Estimates from a network trained on simulations for real and hypothetical materials.

CaO3Zr (Imma, #74) by ML-DFT (r2SCAN) => electronic permittivity 4.27
CsP2ScSe6 (P312, #149) by ML-r2SCAN+rVV10 and HSE06 => electronic permittivity 4.99